These calculated values have been blurred a little, so none is exact.

Approximate HSE06 + spin-orbit coupling | In0.375Ga0.625As0.375P0.625/GaAs0.8125P0.0625Sb0.125 on GaAs(110) | VBO (In<sub>0.375</sub>Ga<sub>0.625</sub>As<sub>0.375</sub>P<sub>0.625</sub> relative to GaAs<sub>0.8125</sub>P<sub>0.0625</sub>Sb<sub>0.125</sub>) | about -0.49 eV
Our approximate PBE0 estimate of the E<sub>b</sub> for C<sub>B</sub>[0] + O<sub>N</sub>[+] -> (C<sub>B</sub>–O<sub>N</sub>)[+] (positive = bound) for C on B's site next to O on N's site in h-BN (P63/mmc) is about -1.01 eV.
As for Al on Zr's site next to C on O's site in monoclinic ZrO2 (P21/c), the trap level E<sub>t</sub> − E<sub>v</sub> (+/2+) with approximate PBE0 comes out at about 3.5 eV.
According to approximate r2SCAN+rVV10 with HSE06 band edges, the electron Schottky barrier for single-layer ZrNCl/Sc (0001) (remark: the sheet didn't stay whole; this method failed a lab check: a barrier's change between two contacts, against spectra) equals -0.54 eV.
In approximate HSE, the metastable trap level E<sub>t</sub> − E<sub>v</sub> (0/+) associated with the H<sub>i</sub>-P<sub>Si</sub> complex in 3C-carborundum is 0.80 eV.
The value we adopt for the approximate r2SCAN+rVV10 with HSE06 band edges VBO (YNiBi relative to SiC) of F-43m YNiBi(110) on F-43m SiC(110) is about 1.6 eV.
In approximate HSE, the 3D migration barrier associated with gallium hopping between interstitial positions in bixbyite scandium sesquioxide (singly positive) is 1.3 eV.
